# Approximate values from a learned model

Task: estimate the ML-r2SCAN meta-GGA result for Ta2FeRuAs2 (Pm).
Answer: predicted volume deformation potential of the band gap aV 0.10 eV

Q: What does ML-r2SCAN+rVV10 give for Ba₅N₂Sb₆ (Pbam)?
A: The predicted volume deformation potential of the band gap aV is 0.65 eV.

Q: What does ML-r2SCAN meta-GGA give for MoCs₃O₃F₃ (R3)?
A: The predicted volume deformation potential of the band gap aV is -0.53 eV.

Task: estimate the ML-r2SCAN+rVV10 result for Ba5As3H (P63/mcm).
Answer: predicted volume deformation potential of the band gap aV 1.51 eV

Task: estimate the ML-r2SCAN+U result for ScFe₃B₄O₁₂ (R32).
Answer: predicted volume deformation potential of the band gap aV -2.85 eV

Task: estimate the ML-r2SCAN+U result for Ce₂Si₂O₇ (P2₁/c).
Answer: predicted volume deformation potential of the band gap aV 0.82 eV

Task: estimate the ML-r2SCAN meta-GGA result for PbHg₉Ni₂Cl₆O₇ (P1).
Answer: predicted volume deformation potential of the band gap aV 1.42 eV

Task: estimate the ML-r2SCAN+U result for CoAgBaF₆ (P1).
Answer: predicted volume deformation potential of the band gap aV 1.31 eV

Q: What does ML-r2SCAN meta-GGA give for Zn₇Ba₂F₁₈ (P1̄)?
A: The predicted volume deformation potential of the band gap aV is -2.73 eV.

Q: What does ML-r2SCAN meta-GGA give for OsSrO₄ (I4₁/a)?
A: The predicted volume deformation potential of the band gap aV is 0.59 eV.

Q: What does ML-r2SCAN+rVV10 give for HfSiS₆ (Pm)?
A: The predicted volume deformation potential of the band gap aV is 0.92 eV.

Q: What does ML-r2SCAN+rVV10 give for Mg₆AsP₂N (P2₁/c)?
A: The predicted volume deformation potential of the band gap aV is -0.95 eV.

Q: What does ML-r2SCAN+rVV10 give for CH4(HF)3F (R3c)?
A: The predicted volume deformation potential of the band gap aV is -2.32 eV.

Task: estimate the ML-r2SCAN meta-GGA result for Ti₂MgCa₂O₇ (P4̄2₁m).
Answer: predicted volume deformation potential of the band gap aV -0.98 eV

Task: estimate the ML-r2SCAN+rVV10 result for Na₂BaSiSe₂S₂ (P2/c).
Answer: predicted volume deformation potential of the band gap aV 0.28 eV

Task: estimate the ML-r2SCAN+U result for NiYAgF₆ (P3̄1c).
Answer: predicted volume deformation potential of the band gap aV 2.94 eV